Machine-learning estimates, not calculations

- SiGe, ordered as zinc blende (the real alloy is random), complex of Ba at a site normally held by Ge and one H atom in an interstitial position at nearest-neighbour separation: ML-estimated HSE06 binding energy of the complex formed via Ba_Ge(+1) + H_i(-1) → Ba_Ge–H_i(0) 1.38 eV
- argutite (germanium(IV) oxide), interstitial vanadium atom adjacent to Sn replacing Ge: ML-estimated HSE06 pairing energy for EF at the CBM (positive if bound) 0.17 eV
- zinc-blende ZnSe, complex of indium replacing a zinc atom and a beryllium interstitial: ML-predicted HSE06 pair binding energy at total charge +3 -0.83 eV
- cubic Y2O3 (Ia-3), single As atom replacing O as a nearest neighbour of an extra F atom between lattice sites: surrogate HSE06 (remark: shallow levels aren't counted) position of the -1/-2 level above the VBM 3.26 eV